| crystal | symmetry | system | method | formation energy [eV] |
|---|---|---|---|---|
| HfGa2Al | No. 164 | neutral Al vacancy defect, Al-rich limit | ML-r2SCAN | 0.18 |
| Fe2PtAl | No. 216 | neutral Fe vacancy defect, Fe-rich limit | ML-r2SCAN | 0.49 |
| CuIr2O5 | No. 10 | neutral O vacancy defect, O-rich limit | ML-r2SCAN | 2.95 |
| K2UW2O10 | Pnma | neutral U vacancy, U-rich | ML-r2SCAN | 15.06 |
| NbOsPt | No. 62 | neutral Os vacancy defect, Os-rich limit | ML-r2SCAN | 1.32 |
| La4Be61Si6 | No. 150 | neutral Si vacancy defect, Si-rich limit | ML-r2SCAN | 2.35 |
| AlTe | Fmm2 | neutral Te vacancy, Te-rich | ML-r2SCAN+rVV10 | 3.05 |
| Ni3SnO5 | No. 15 | neutral Ni vacancy defect, Ni-rich limit | ML-r2SCAN | 3.74 |
| MnCoNiSi | No. 216 | neutral Co vacancy defect, Co-rich limit | ML-r2SCAN | 0.57 |
| Sc3In3Ga3Pd14Ru | P-62m | neutral Ga vacancy, Ga-rich | ML-r2SCAN | 2.51 |
| Ba2ZnSn4Pt7 | No. 1 | neutral Pt vacancy defect, Pt-rich limit | ML-r2SCAN | 0.74 |
| LaMgNiGe2 | No. 129 | neutral Ge vacancy defect, Ge-rich limit | ML-r2SCAN | 1.85 |
| Ca2Pd2Pb | P4/mbm | neutral Ca vacancy, Ca-rich | ML-r2SCAN | 2.56 |
| Al2MoO6 | P42/mnm | neutral O vacancy, O-rich | ML-r2SCAN+U | 3.43 |
| V5Ge3 | No. 193 | neutral vanadium vacancy defect, V-rich limit | ML-r2SCAN | 1.47 |
| triclinic BiNbO4 | - | neutral O vacancy defect, O-rich limit | ML-r2SCAN | 4.15 |
| Ti2PdCu2Zn2 | R-3m | neutral Zn vacancy, Zn-rich | ML-r2SCAN | 1.57 |
| Pt7AlSn2 | No. 139 | neutral Sn vacancy defect, Sn-rich limit | ML-r2SCAN | 2.71 |
| La2MgMnSe5 | No. 36 | neutral Se vacancy defect, Se-rich limit | ML-r2SCAN+rVV10 | 3.49 |
| Na2HgSiTe3Se | No. 8 | neutral Te vacancy defect, Te-rich limit | ML-r2SCAN+rVV10 | 1.39 |
| Zr6FeSb2 | No. 189 | neutral Zr vacancy defect, Zr-rich limit | ML-r2SCAN | 2.50 |
| Rh3AgSn2 | No. 164 | neutral Sn vacancy defect, Sn-rich limit | ML-r2SCAN | 2.10 |
| La2ZnAl7 | No. 99 | neutral Zn vacancy defect, Zn-rich limit | ML-r2SCAN | 0.75 |
| Hf3N4 | No. 220 | neutral N vacancy defect, N-rich limit | ML-r2SCAN | 3.38 |
| Ca4Mg2S9 | No. 165 | neutral Mg vacancy defect, Mg-rich limit | ML-r2SCAN | 5.19 |
| La2Pt4CoSi3 | P-4m2 | neutral La vacancy, La-rich | ML-r2SCAN | 4.59 |
| YIr | No. 221 | neutral Ir vacancy defect, Ir-rich limit | ML-r2SCAN | 1.11 |
| BeZn3CdTe3Se2 | P-1 | neutral Te vacancy, Te-rich | ML-r2SCAN+rVV10 | 2.83 |
| Zn3Ge | No. 191 | neutral Zn vacancy defect, Zn-rich limit | ML-r2SCAN | -0.25 |
| CsCe12O24 | P2/m | neutral O vacancy, O-rich | ML-r2SCAN | 0.60 |
| AcAsO4 | No. 141 | neutral O vacancy defect, O-rich limit | ML-r2SCAN+U | 3.14 |
| Sc3RhB2 | No. 62 | neutral Rh vacancy defect, Rh-rich limit | ML-r2SCAN | 2.98 |